One useful number: Ga2O10SiTa2 has an ML-estimated shear modulus of 69 gigapascals.

One useful number: Pd3Ga2Cs6Cl24 has an ML-estimated formation enthalpy of -1.4 eV atom⁻¹.